Estimates for ideal, clean interfaces

trigonal Nd2O2S(0001)/trigonal SrSb2O6(10-11) by ML-estimated r2SCAN+rVV10 → ideal work of separation (W_sep) 1.54 J/m2
trigonal La2O3(0001)/cubic RuGe(100) by ML-estimated r2SCAN+rVV10 → ideal work of separation (W_sep) 1.45 J/m2